Estimates for ideal, clean interfaces

When Fm-3m Cu(100) on F-43m VFeSb(110) is calculated with ML-estimated r²SCAN+rVV10 (remark: this method failed a lab check: work of separation), the ideal work of separation is 2.9 J m⁻².

We ran ML-estimated r²SCAN+rVV10 on Cr2AlC(0001) [P63/mmc] on top of Fe(110) [Im-3m] and found that its ideal work of separation is 5.73 J m⁻².

When I-43d Y2C3(100) on Im-3m Na(100) is calculated with ML-estimated r²SCAN+rVV10, the ideal work of separation is 0.79 J m⁻².

We ran ML-estimated r²SCAN+rVV10 on TiAl(101) [P4/mmm] on top of Co2B(101) [I4/mcm] and found that its ideal work of separation is 4.76 J m⁻².

When Co2FeGa(100) [Fm-3m] on top of MgAl2O4(100) [Fd-3m] is calculated with ML-estimated r²SCAN+rVV10 (remark: this method failed a lab check: work of separation), the ideal work of separation is 2.43 J m⁻².

When Ir2P(111) [Fm-3m] on top of YB6(111) [Pm-3m] is calculated with ML-estimated r²SCAN+rVV10, the ideal work of separation is 2.76 J m⁻².

We ran ML-estimated r²SCAN+rVV10 on Pm-3m ErMg(100) on Fm-3m Pd(100) and found that its ideal work of separation is 4.58 J m⁻².

When Zr3Te(110) [I-4] on top of V3B2(201) [P4/mbm] is calculated with ML-estimated r²SCAN+rVV10, the ideal work of separation is 4.36 J m⁻².